Estimated by a model fitted to DFT

{"formula": "o-HfO2", "sg": "Pca21", "case": "S on the O site beside La substituting for Hf", "xc": "ML-HSE06", "binding energy (attraction positive) for La_Hf(-1) + S_O(+4) → La_Hf–S_O(+3) [eV]": 1.21}
{"formula": "4H-SiC", "case": "substitutional germanium on the carbon sublattice paired with magnesium at a silicon site", "xc": "ML-estimated HSE06", "Fermi-level-dependent binding energy at mid-gap [eV]": 0.29}
{"formula": "hexagonal GaN", "case": "Ti on the Ga site next to a Li interstitial", "xc": "ML-estimated HSE06", "energy released by the reaction Ti_Ga(0) + Li_i(+1) → Ti_Ga–Li_i(+1) [eV]": 0.16}
{"formula": "θ-Al2O3", "case": "one Cd atom in place of a host Al atom next to the La_Al substitutional defect", "xc": "ML-estimated HSE06", "binding energy (positive if they attract) (Fermi level at mid-gap) [eV]": 0.08}